Machine-learning estimates for materials that may not exist (not first-principles results).

| formula | symmetry | method | predicted energy band gap [eV] |
|---|---|---|---|
| Y2Ir3AuSi4 | P-4m2 | ML-HSE | 0.00 |
| AlSi₂Te₈Au₅ | P1̄, #2 | ML-HSE | 1.27 |